According to ML-r2SCAN with HSE06 band edges, a molybdenum-on-tantalum substitution (Mo_Ta) in BaTaF7 (space group Pa-3) (optimal growth conditions for forming the defect) (remark: further charges may be stable) has a formation energy for EF in the middle of the band gap of -0.3 eV. According to an ML model of the study of a defect (r2SCAN+rVV10, against HSE06's band edges, with one trapped carrier's self-interaction removed), an antimony-on-sulfur substitution (Sb_S) in SiTeS (space group P21/c) (remark: further charges may be stable) has an energy of formation of the defect with the Fermi energy at the gap centre, in the growth limit that favours it of 1.2 eV. According to ML-r2SCAN+rVV10 with HSE06 band edges, P on S's site in HfS3 (space group P21/m) (in the growth that favours it most) (remark: further charges may be stable) has a formation energy for EF in the middle of the band gap of 2.0 eV. According to ML-r2SCAN with HSE06 band edges, a bismuth-on-antimony antisite (Bi_Sb) in Al4BiSb3 (space group R3m) (optimal growth conditions for forming the defect) (remark: further charges may be stable) has a formation energy for EF in the middle of the band gap of 0.0 eV. At the ML-r2SCAN with HSE06 band edges level, F on Se's site in Cu2MnSnSe4 (space group I-4) (in the growth that favours it most) (remark: further charges may be stable) shows a formation energy for EF in the middle of the band gap of 1.3 eV. According to ML-r2SCAN with HSE06 band edges, a native fluorine interstitial (F_i) in SrPO2(SeO3)F (space group Pbca) (optimal growth conditions for forming the defect) (remark: further charges may be stable) has a formation energy for EF in the middle of the band gap of 1.1 eV. According to an ML model of the study of a defect (r2SCAN, against HSE06's band edges), a hafnium-on-titanium substitution (Hf_Ti) in cation-ordered orthorhombic zinc titanium nitride (remark: further charges may be stable) has an energy of formation of the defect with the Fermi energy at the gap centre, in the growth limit that favours it of 0.4 eV. According to ML-r2SCAN+rVV10 with HSE06 band edges, interstitial Cu in TmBiTe3 (space group R-3m) (in the growth that favours it most) (remark: further charges may be stable) has a formation energy for EF in the middle of the band gap of 0.7 eV.